Output of a DFT surrogate for materials that may not exist (not first-principles results).

chalcopyrite magnesium germanium diphosphide, interstitial Mg ($\mathrm{Mg_{i}}$) diffusion, ion charge: 2, path: the easiest; ML-r2SCAN on a learned potential's paths; E$_{mig}$ 0.44 eV
AgFe$_4$Sr$_2$Ge$_9$ (#8), Ge diffusion via vacancies, path: the easiest; ML-r2SCAN on a learned potential's paths; E$_{mig}$ 0.67 eV
lanthanum metal (La) (#225), La diffusion via vacancies, path: the easiest; ML-r2SCAN on a learned potential's paths; E$_{mig}$ 0.35 eV
YCdPSe (#160), interstitial Se ($\mathrm{Se_{i}}$) diffusion, path: the easiest; ML-HSE06 on a learned potential's paths; E$_{mig}$ 0.56 eV
TiCu$_2$O$_4$ (#3), O diffusion via vacancies, ion charge: 1, path: the easiest; ML-r2SCAN on a learned potential's paths; E$_{mig}$ 0.73 eV
V2O5·H2O (P1), O migration by the interstitial mechanism, charge: 2, path: the easiest; ML-r2SCAN on a learned potential's paths; E$_{mig}$ 0.75 eV
Ir$_3$Fe (#139), interstitial Ir ($\mathrm{Ir_{i}}$) diffusion, path: the easiest; ML-r2SCAN on a learned potential's paths; E$_{mig}$ 0.71 eV
Ni$_2$NaO$_4$ (#7), interstitial O ($\mathrm{O_{i}}$) diffusion, ion charge: -2, path: the easiest; ML-HSE06 on a learned potential's paths; E$_{mig}$ 0.86 eV
Al$_3$MgSc$_{12}$ (#123), Mg diffusion via vacancies, path: the easiest; ML-r2SCAN on a learned potential's paths; E$_{mig}$ 1.53 eV
SrBe(OH)4 (I41/acd), O migration by the vacancy mechanism, charge: -2, path: the easiest; ML-r2SCAN on a learned potential's paths; E$_{mig}$ 0.60 eV
MnRuO4 (P2/c), Mn migration by the vacancy mechanism, charge: 2, path: the easiest; ML-r2SCAN on a learned potential's paths; E$_{mig}$ 2.33 eV
LiAlSe2 (I-42d), Li migration by the interstitial mechanism, charge: 1, path: the easiest; ML-HSE06 on a learned potential's paths; E$_{mig}$ 0.37 eV
Ti$_7$Mg$_2$O$_{16}$ (#148), Mg diffusion via vacancies, ion charge: 2, path: the easiest; ML-HSE06 on a learned potential's paths; E$_{mig}$ 1.14 eV
Eu$_2$SiSe$_4$ (#11), Eu diffusion via vacancies, ion charge: 2, path: the easiest; ML-r2SCAN on a learned potential's paths; E$_{mig}$ 1.07 eV
Ga$_2$Nd$_4$O$_9$ (#14), O diffusion via vacancies, ion charge: -2, path: the easiest; ML-r2SCAN on a learned potential's paths; E$_{mig}$ 0.72 eV
ZnMg$_2$P$_2$ (#122), Zn diffusion via vacancies, ion charge: 3, path: the easiest; ML-HSE06 on a learned potential's paths; E$_{mig}$ 1.15 eV
CZSiS (Cu$_2$ZnSiS$_4$) (#31), interstitial Cu ($\mathrm{Cu_{i}}$) diffusion, ion charge: 1, path: the easiest; ML-r2SCAN on a learned potential's paths; E$_{mig}$ 0.16 eV
CoCa$_2$SbO$_6$ (#11), Ca diffusion via vacancies, ion charge: 2, path: the easiest; ML-r2SCAN+U on a learned potential's paths; E$_{mig}$ 2.50 eV
magnesium monoxide (MgO) (#225), Mg diffusion via vacancies, ion charge: 2, path: the easiest; ML-HSE06 on a learned potential's paths; E$_{mig}$ 2.05 eV
Sn$_7$TiO$_{16}$ (#71), O diffusion via vacancies, ion charge: -2, path: the easiest; ML-r2SCAN on a learned potential's paths; E$_{mig}$ 1.27 eV
Pb$_2$AuSr$_6$ (#136), interstitial Sr ($\mathrm{Sr_{i}}$) diffusion, path: the easiest; ML-r2SCAN on a learned potential's paths; E$_{mig}$ 0.21 eV
Ca3Sc2O5S (P4/mmm), Ca migration by the vacancy mechanism, charge: 2, path: the easiest; ML-r2SCAN on a learned potential's paths; E$_{mig}$ 1.18 eV
strontium zinc tungstate (Sr$_2$ZnWO$_6$) (#14), O diffusion via vacancies, ion charge: -2, path: the easiest; ML-r2SCAN on a learned potential's paths; E$_{mig}$ 0.94 eV
In$_2$Mg$_3$ (#213), Mg diffusion via vacancies, path: the easiest; ML-r2SCAN on a learned potential's paths; E$_{mig}$ 0.42 eV